At the ML-r²SCAN level, ThBe$_{4}$GaN$_{5}$ [P4/mmm, #123] (calculated at 300 K) shows a phonon thermal conductivity of the isotopically pure crystal of 9.1 W m⁻¹ K⁻¹.